Formula; Space group; Theory; Reflectance at 450 nm [%]
tungsten hemicarbide; Pnnm, No. 58; ML-r2SCAN; 49.4
Ba2Cu3Ag5; Ibam, No. 72; ML-r2SCAN; 56.5
ordered NiSe0.5S0.5; P-4m2, No. 115; ML-r2SCAN; 50.5
Ti6SbGa; P4/mmm, No. 123; ML-r2SCAN; 50.7
Mo6RhCs; P4/mmm; ML-r2SCAN; 58.4
Tb3Ge3CS; Cmcm, No. 63; ML-r2SCAN; 40.4
Zr2ScAs2; P4/mbm; ML-r2SCAN; 44.0
Ca2Rh5SnSi2; P4/mbm, No. 127; ML-r2SCAN; 43.9
Ca7Al13; P-3m1, No. 164; ML-r2SCAN; 59.7
Sr4Zn8Ga3Sn3Bi2; P-4m2, No. 115; ML-r2SCAN; 58.2
Ca2Ir4P3As; P-4m2; ML-r2SCAN; 40.3
Ca2MnRh4P3; P-4m2, No. 115; ML-r2SCAN; 46.8